Output of a DFT surrogate:

1. CuZn(110)/Ti-terminated 211 MAX-type Ti2SnC(0001): ML-r2SCAN+rVV10 (remark: this method failed a lab check) work of separation 4.01 J/m²
2. BaTe2(112) (I4/mcm)/Mg3P2(110) (Ia-3) heterojunction: ML-r2SCAN+rVV10 with HSE06 band edges valence offset (film less substrate) 0.98 eV
3. Ni7RhGe8 in P-1, triclinic: ML-r²SCAN shear modulus 70 GPa
4. KAsP2S6 in P21: ML-r2SCAN+rVV10 hole mass 2.72 m_e